Crystal; Symmetry; System; Theory; Result
Fe2Ta2C3(31-1) surface; C2/m; -; ML-RPBE; CO adsorption energy (RPBE) -1.31 eV
K2Li2H29C27NO16; P-1; (101) surface; ML-RPBE; chlorine adsorption energy calculated with the RPBE functional 0.17 eV